| compound | space group | system | theory | remark | result |
|---|---|---|---|---|---|
| Sc7Al2Au2 intermetallic | Imm2 | - | ML-r2SCAN meta-GGA | - | estimated band-gap energy 0.00 eV |
| AgAlS2 (silver aluminum sulfide) | P-4m2 | S vacancy | ML-r2SCAN with HSE06 band edges | further charges may be stable | (-/0) thermodynamic transition level above the valence band edge 2.08 eV |
| film of Cs2TeCl6(111) on SrWO4(001) | - | - | ML-r2SCAN+rVV10 with HSE06 band edges | - | valence band offset (Cs2TeCl6 relative to SrWO4) 1.10 eV |
| LiGa3P2Te2 | P-4m2 | - | ML-r2SCAN+rVV10 | - | K0 55 GPa |
| Sm4MgSc2Mn3O15 | P21 | - | ML-HSE06 hybrid DFT | 4f levels left out | estimated band-gap energy 1.99 eV |
| largely disordered Cd–a-HfO2 interface, with 2 O/nm² at the interface | - | - | ML-r2SCAN meta-GGA | a learned potential made the glass | work of separation with slabs frozen at the interface geometry 2.16 J m⁻² |
| Al2V7Se3O8 | I-42m | (0 0 1) surface, from the bulk band edges | ML-HSE06 hybrid DFT | - | valence band maximum below the vacuum level 5.11 eV |
| Sr2Au2Mg intermetallic | C2/c | pair of Mg_Au and Au_Mg antisite defects, charge: 0 | ML-r2SCAN meta-GGA | - | formation energy of a close antisite pair 0.81 eV |
| Sr4Sc3AlH4O8 | P3221 | - | ML-r2SCAN meta-GGA | - | valence-band hole effective mass 3.7 m_0 |
| LaNi2Si | P63/mmc | - | ML-r2SCAN, quasi-harmonic to first order | - | r²SCAN orientation-averaged coefficient of linear thermal expansion at 300 K 10.1 ppm/°C |
| C2/m MgMoO4(110) on Pnma SrHfO3(010) | - | - | ML-r2SCAN+rVV10 with HSE06 band edges | - | valence band offset (MgMoO4 relative to SrHfO3) -0.81 eV |
| Pd13Te3(100) contact on SrSiO3(100), coincidence cell 2 | - | - | ML-r2SCAN+rVV10 with HSE06 band edges | this method failed a lab check | Schottky barrier to the conduction band 2.97 eV |
| Sn | Fm-3m | dilute Sr solute | ML-r2SCAN meta-GGA | - | solution enthalpy referenced to the pure solute element -1.10 eV |
| CeNb4S8 (cerium niobium sulfide) | P63/mmc | (0001) surface | ML-r2SCAN meta-GGA | - | r2SCAN-calculated fluorine adsorption energy ΔE_F -2.43 eV |
| glassy Al20.4Si16.3Sr5O38.5N19.8 | - | - | ML-r2SCAN meta-GGA | a learned potential made the glass | ΔEf -2.39 eV/atom |
| glassy Si25.8Ti6.6Sc4.4O46.1N17 | - | - | ML-r2SCAN meta-GGA | a learned potential made the glass | ΔEf -2.45 eV/atom |
| K(110)–TiC(110) (rock salt structure) interface | - | - | ML-r2SCAN+rVV10 | this method failed a lab check | ideal work of separation 1.25 J m⁻² |
| Sr8Rh3NbO16 | F-43m | - | ML-r2SCAN meta-GGA | - | shear modulus G 57 GPa |
| β-In0.5Ga1.5O3/β-Al1.25Ga0.75O3 on β-Al0.5Ga1.5O3(−201) | - | - | an ML model of a dielectric-dependent hybrid+SOC | this method failed a lab check | conduction band offset (β-Al1.25Ga0.75O3 relative to β-In0.5Ga1.5O3) 1.31 eV |
| amorphous SiO2/HfO2 with a mixed-oxide dipole layer (50% Nd, 50% Lu, 10.9×10¹⁴ cations/cm²) | - | - | ML-r2SCAN meta-GGA | a learned potential made the glass; this method failed a lab check; the HfO2 is largely crystalline | Vth shift -0.416 V |
| glassy arsenic-antimony-tellurium (18 at.% As, 16 at.% Sb and 66 at.% Te) | - | - | an ML model of a learned potential | - | mass density 5.82 g/cm³ |
| AgSbAsO6 | C2/c | - | ML-r2SCAN meta-GGA | - | valence-band hole effective mass 2.03 m_0 |
| MgCdBr2Cl6 | Ibam | - | ML-r2SCAN and r2SCAN+rVV10 | - | high-frequency dielectric constant 3.45 |
| ZrSiS(001) contact on Si2N2O(100) | - | - | ML-r2SCAN+rVV10 with HSE06 band edges | this method failed a lab check | Schottky barrier to the conduction band 3.28 eV |